Approximate values from a learned model for materials that may not exist (not simulated directly).

ML-DFT (r2SCAN) run on TiTaW3Cd (C2/m) finished: intraband plasma frequency = 3.5 eV
ML-r2SCAN+rVV10 run on K5Mn2Tc5As3 (P42/nnm) finished: intraband plasma frequency = 1.9 eV
ML-DFT (r2SCAN) run on LaPdGa4 (Cmcm) finished: intraband plasma frequency = 4.5 eV
ML-r2SCAN+rVV10 run on LiBa3Pb3 (C2/m) finished: intraband plasma frequency = 1.5 eV
ML-DFT (r2SCAN) run on AlCdFe6Sb3 (P2/m) finished: intraband plasma frequency = 2.8 eV
ML-DFT (r2SCAN) run on TiMoC2 (R-3m) finished: intraband plasma frequency = 5.2 eV
ML-DFT (r2SCAN) run on Zn3GeSe2 (I4/mmm) finished: intraband plasma frequency = 2.6 eV
ML-DFT (r2SCAN) run on Ba2Mg4Zn4GePt5Au8 (R-3m) finished: intraband plasma frequency = 4.0 eV
ML-DFT (r2SCAN) run on Ir6Zn5Ga (Immm) finished: intraband plasma frequency = 7.1 eV
ML-DFT (r2SCAN) run on HfSSn (I4/mmm) finished: intraband plasma frequency = 4.5 eV
ML-DFT (r2SCAN) run on CaLaIrCu (Amm2) finished: intraband plasma frequency = 3.5 eV
ML-DFT (r2SCAN) run on La3Al2Ge4 (C2/m) finished: intraband plasma frequency = 3.2 eV
ML-DFT (r2SCAN) run on ZrCoZn11 (C2/m) finished: intraband plasma frequency = 3.4 eV
ML-r2SCAN+rVV10, from the Fermi surface run on K3SrHg2Bi2O12 (P1) finished: ⟨ħω_p⟩ = 0.8 eV
ML-DFT (r2SCAN) run on ZnV2O (Ama2) finished: intraband plasma frequency = 1.9 eV
ML-DFT (r2SCAN) run on Ni8CuB2 (C2/m) finished: intraband plasma frequency = 3.6 eV
ML-DFT (r2SCAN) run on La3Zn2 (I4/mmm) finished: intraband plasma frequency = 3.4 eV
ML-DFT (r2SCAN) run on AlIn6Cu2AsPd12 (Imm2) finished: intraband plasma frequency = 4.7 eV
ML-DFT (r2SCAN) run on SrMn3Zn6Cu4Pd6 (P4/mmm) finished: intraband plasma frequency = 3.9 eV
ML-r2SCAN+rVV10 run on YAu2Sn3Se6 (C2/m) finished: intraband plasma frequency = 2.4 eV
ML-DFT (r2SCAN) run on CaPdPb (Pnma) finished: intraband plasma frequency = 3.8 eV
ML-DFT (r2SCAN) run on ZnRh2Al3 (P4/mmm) finished: intraband plasma frequency = 4.8 eV
ML-r2SCAN+rVV10 run on Pr6Tm3U3N11 (Pbcm) finished: intraband plasma frequency = 1.9 eV
ML-DFT (r2SCAN) run on Nb10Zn6N (P-31m) finished: intraband plasma frequency = 2.5 eV
ML-DFT (r2SCAN) run on Ni2Ag3Ga2 (C2/m) finished: intraband plasma frequency = 5.8 eV
ML-DFT (r2SCAN) run on SrLaNi2Sn4 (Amm2) finished: intraband plasma frequency = 4.0 eV
ML-DFT (r2SCAN) run on Zr4Zn3Cu9Pd8 (I-4) finished: intraband plasma frequency = 2.9 eV
ML-DFT (r2SCAN) run on Hf6RhIn2 (P-62m) finished: intraband plasma frequency = 3.7 eV
ML-DFT (r2SCAN) run on MnNiIr2 (P4/mmm) finished: intraband plasma frequency = 5.4 eV
ML-DFT (r2SCAN) run on Li27Cr4N16 (I-43m) finished: intraband plasma frequency = 0.7 eV
ML-r2SCAN+rVV10 run on Y12InBi14Te2Se7 (Cm) finished: intraband plasma frequency = 3.4 eV
ML-DFT (r2SCAN) run on MnRu5Ga4 (P4/mmm) finished: intraband plasma frequency = 4.9 eV